Machine-learning estimates for possibly hypothetical materials (not calculations)

When monoclinic O$_3$H$_5$BrCuN$_3$Hf (P2$_1$/c, monoclinic) is calculated with ML-r2SCAN+rVV10, the m$_e$* is 1.8 m_e.

We ran ML-r2SCAN+rVV10 on monoclinic Rb$_3$BiPu$_2$S$_6$ (C2/m, monoclinic) and found that its m$_e$* is 22 m_e.

We ran ML-HSE06 with spin-orbit coupling where it matters, over all directions on monoclinic Cu$_2$Mn$_3$O$_8$ (C2/m, monoclinic) (carriers: electrons) and found that its m$_e$* is 2.2 m_e.

We ran ML-r2SCAN+rVV10 on monoclinic Cs$_6$GaAs$_3$ (P2$_1$/m, monoclinic) and found that its m$_e$* is 0.4 m_e.

When Si15CS32 (I-4) is calculated with ML-r2SCAN+rVV10, the m$_e$* is 1.9 m_e.

We ran ML-r2SCAN+U on gallium vanadium tungsten oxide (GaVW2O8) (P2/c) and found that its m$_e$* is 5 m_e.

When trigonal Ba$_3$SrRu$_2$O$_9$ (P-3m1, trigonal) is calculated with ML-DFT (r2SCAN), the m$_e$* is 2.5 m_e.

We ran ML-r2SCAN+rVV10 on orthorhombic Tl$_2$LiVO$_4$ (Fddd, orthorhombic) and found that its m$_e$* is 1.4 m_e.